Machine-learning estimates, not calculations

Task: estimate the ML-estimated r²SCAN+rVV10 result for a cubic MgAg (100)/tetragonal YSi<sub>2</sub> (001) junction.
Answer: work of separation (WoS) 1.93 J/m²

Task: estimate the ML-estimated r²SCAN+rVV10 result for a cubic Na (100)/monoclinic MgGeO<sub>3</sub> (110) junction (remark: this method failed a lab check: work of separation).
Answer: work of separation (WoS) 0.67 J/m²

Task: estimate the ML-estimated r²SCAN+rVV10 result for a rhombohedral Ca<sub>2</sub>PI (10-14)/cubic Cu<sub>2</sub>O (110) junction.
Answer: work of separation (WoS) 1.62 J/m²

Task: estimate the ML-estimated r²SCAN+rVV10 result for an orthorhombic Y<sub>4</sub>C<sub>5</sub> (010)/hexagonal Ti<sub>5</sub>Si<sub>3</sub> (0001) junction.
Answer: work of separation (WoS) 3.9 J/m²

Q: What does ML-estimated r²SCAN+rVV10 give for an orthorhombic NiSb<sub>2</sub> (010)/cubic VRh<sub>3</sub> (110) junction?
A: The work of separation (WoS) is 4.03 J/m².

Task: estimate the ML-estimated r²SCAN+rVV10 result for a cubic MgPd (110)/cubic CoSi<sub>2</sub> (111) junction.
Answer: work of separation (WoS) 2.65 J/m²

Task: estimate the ML-estimated r²SCAN+rVV10 result for Pm-3m PdCu3(110) on Pm-3m RuAl(110).
Answer: work of separation (WoS) 3.53 J/m²

Task: estimate the ML-estimated r²SCAN+rVV10 result for an orthorhombic IrSi (010)/hexagonal Mg (10-11) junction.
Answer: work of separation (WoS) 2.63 J/m²